Estimated by a model fitted to DFT

- orthorhombic KO(010)/InSe(0001) [P6$_3$/mmc] interface: surrogate r2SCAN+rVV10 work of separation W$_{sep}$ 0.35 J m⁻²
- monoclinic Pt$_3$Si(110)/cubic SiC$_2$N$_4$(100) interface: surrogate r2SCAN+rVV10 (remark: this method failed a lab check: work of separation) work of separation W$_{sep}$ 0.84 J m⁻²